Machine-learning estimates for possibly hypothetical materials (not first-principles results).

an ML model of a dielectric-dependent hybrid + spin-orbit coupling predicts that the β-Al1.5In0.5O3/β-Al1.25In0.25Ga0.5O3 heterojunction (substrate: β-Al0.25Ga1.75O3(−201)) (remark: this method failed a lab check) has a band offset VBM(β-Al1.5In0.5O3) − VBM(β-Al1.25In0.25Ga0.5O3) of 0.09 eV. an ML model of a dielectric-dependent hybrid + spin-orbit coupling predicts that the CaHfO3/SrZr0.5Ti0.5O3 heterojunction (substrate: SrTiO3(001)) (remark: this method failed a lab check) has a band offset VBM(CaHfO3) − VBM(SrZr0.5Ti0.5O3) of -0.14 eV.